Estimates, from a fitted model

For each compound: ML-estimated highest optical phonon frequency [cm-1]; ML-estimated thermal conductivity [W/(m K)]
ZrGdO₃: 630 7.1
Ni₂Rb₃I₉: 212 0.56
WBa₃N₃: 759 1.76
PtNi₂: 263 92
Sc₃Te₂Se: 253 8.9
Co₂Sr₄O₇: 620 2.24
In₀.₁Fe₁.₉GeO₄: 779 3.66
MnSc1.2In0.8O4: 650 6.2
SbRuO₄: 792 15.0
YCuGe: 232 10.6
Ag₃InTe₃: 176 0.333
Na₂LiMnTi₆N₆: 653 7.8
tetragonal AgMgP (I4̄c2): 309 2.00
FeCoAs: 313 4.59
BiGe₀.₉₂Be₀.₀₈F₇: 726 0.94
dizirconium carbide: 553 33.1